Machine-learning estimates for real and hypothetical materials (not simulated directly)

We ran ML-DFT (r2SCAN) on SrCH5 (Pnma) and found that its hole mass is 1.9 m_e.

We ran ML-DFT (r2SCAN) on non-crystalline ZnO-Al2O3 (molar ratio 91.9:8.1) (remark: a learned potential made the glass) and found that its ε(0) is 11.

When Cr4BiAgO14 (No. 79) is calculated with ML-hybrid DFT (HSE06), the ion-clamped dielectric constant is 4.3.

We ran ML-DD-RSH-CAM on a gallium-on-cadmium antisite (Ga_Cd) in GaCdAgSe3 (No. 8) (remark: further charges may be stable) and found that its (+/0) charge transition level above the VBM is 1.2 eV.

We ran ML-r²SCAN+rVV10 with HSE06 band edges on the interface between AgMg(110) and Nb2O5(111) and found that its electron Schottky barrier is 0.4 eV.

We ran ML-DFT (r2SCAN) on non-crystalline GeO2-TiO2-ZnO-Bi2O3 (molar ratio 64.6:23.6:9.2:2.6) (remark: a learned potential made the glass) and found that its ε(0) is 10.

We ran ML-DFT (r2SCAN) on Cs2As2O5 (No. 1) and found that its κ_L (avg., isotopically pure, 300 K, r2SCAN-BTE) is 0.6 W/m-K.

When the (102) surface plane of Zr3S (No. 82) is calculated with ML-RPBE, the energy of oxygen adsorption with the revised Perdew–Burke–Ernzerhof (RPBE) functional is -3.2 eV.

When amorphous Ge24Ga22Si9Se45 is calculated with ML-r²SCAN with HSE06's shift (remark: a learned potential made the glass; this method failed a lab check), the estimated band gap energy by the Tauc method is 1.0 eV.

When Th12Ti2HN10 (P63/mmc) is calculated with ML-DFT (r2SCAN), the bulk modulus B is 146 GPa.

We ran ML-DFT (r2SCAN) on non-crystalline HfO2-Y2O3 (molar ratio 80.2:19.8) (remark: a learned potential made the glass) and found that its ε(0) is 19.

When In0.1875Ga0.8125As0.3125Sb0.6875/In0.1875Ga0.8125Sb on GaSb(001) is calculated with ML-HSE06 + SOC (remark: this method failed a lab check), the conduction band offset ΔE_c (positive if lower in In0.1875Ga0.8125As0.3125Sb0.6875) is 0.3 eV.